Machine-learning estimates, not calculations

According to estimated HSE, B(Hf)–K(Hf) in hafnia (space group Pca2_1) has a binding energy (positive if they attract) (B_Hf(-3) + K_Hf(-3) → B_Hf–K_Hf(-6)) of -0.56 eV. According to ML-HSE, Y(Si)–C(i) in alpha-quartz silicon dioxide (space group P3_221) (remark: shallow levels aren't counted) has a transition level above valence band (+2/+1) of 0.18 eV. At the estimated r²SCAN level, zirconium diffusing interstitially in θ-aluminum oxide (space group C2/m) (q = 0) shows a migration barrier of 0.95 eV. According to ML-HSE, Al(C)–F(C) in 4H-silicon carbide (space group P6_3mc) (remark: shallow levels aren't counted) has a transition level above valence band (+3/+2) of 0.03 eV. At the surrogate r²SCAN level, Sb migration by the vacancy mechanism in BeO (space group P63mc) (wurtzite, on Be's site, paired with a vacancy of Be, charge +1) shows a migration barrier of 3.7 eV. According to surrogate r²SCAN, platinum diffusing interstitially in tetragonal zirconium dioxide (space group P4_2/nmc) (q = +2) has a migration barrier of 1.94 eV. According to ML-predicted HSE, Bi(Si)–Pd(Si) in silicon has a binding energy (positive if they attract) (Bi_Si(+1) + Pd_Si(-1) → Bi_Si–Pd_Si(0)) of 0.57 eV. At the surrogate HSE level, beryllium diffusing interstitially in orthorhombic disilicon dinitride oxide (space group Cmc2_1) (q = 0) shows a migration barrier of 1.53 eV. According to estimated HSE, Na(Si)–O(i) in beta-silicon nitride (space group P6_3/m) has a binding energy (positive if they attract) (Na_Si(-2) + O_i(0) → Na_Si–O_i(-2)) of 1.41 eV. According to estimated r²SCAN, nitrogen diffusing interstitially in magnesia (q = -3) has a migration barrier of 2.05 eV. At the ML-estimated HSE level, N(O)–Ta(Ga) in monoclinic gallium(III) oxide (remark: shallow levels aren't counted) shows a transition level above valence band (+3/+2) of 0.97 eV. At the estimated HSE level, P on Ge's site next to interstitial vanadium (V, which isn't a vacancy) in zinc-blende SiGe (space group F-43m) (an ordered alloy) shows a binding energy (positive if they attract) (between neutral defects) of 0.54 eV. According to estimated HSE, Sc on In's site next to interstitial F in bixbyite In2O3 (space group Ia-3) has a binding energy (positive if they attract) (between neutral defects) of 0.42 eV. According to surrogate HSE, W(Ti)–Cl(i) in anatase titania has a binding energy (positive if they attract) (Fermi level at mid-gap) of -0.15 eV. At the ML-estimated r²SCAN level, nitrogen diffusing interstitially in bixbyite yttria (space group Ia-3) (q = +3) shows a migration barrier of 1.02 eV. According to estimated HSE, Fe(Al)–Na(Al) in aluminum nitride (remark: shallow levels aren't counted) has a transition level above valence band (0/-1) of 1.18 eV. According to surrogate HSE, Mn(In)–Va(Zn) in IGZO (space group P2/m) (ordered arrangement of the alloy atoms) has a binding energy (positive if they attract) (Fermi level at mid-gap) of 0.11 eV. At the estimated HSE level, Hf(Sn)–S(O) in rutile stannic oxide (remark: shallow levels aren't counted) shows a transition level above valence band (+6/+4) of 0.63 eV. According to surrogate r²SCAN, phosphorus diffusing interstitially in zinc(II) oxide (q = +1) has a migration barrier of 1.16 eV. According to ML-predicted HSE, Ag(Sr)–Va(Sr) in tetragonal STO has a binding energy (positive if they attract) (Ag_Sr(0) + v_Sr(0) → Ag_Sr–v_Sr(0)) of 0.39 eV. At the ML-estimated HSE level, Cl(N)–Cr(i) in gallium(III) nitride shows a binding energy (positive if they attract) (Cl_N(0) + Cr_i(0) → Cl_N–Cr_i(0)) of 0.53 eV. According to ML-predicted r²SCAN, phosphorus diffusing interstitially in germanium (q = +1) has a migration barrier of 0.41 eV. According to surrogate r²SCAN, nitrogen diffusing interstitially in fluorite-type calcium fluoride (space group Fm-3m) (q = -3) has a migration barrier of 1.52 eV. According to ML-HSE, a pair made of an aluminum substitutional on germanium and the vanadium interstitial in quartz-type germania has a binding energy (positive if they attract) (Fermi level at mid-gap) of 2.16 eV.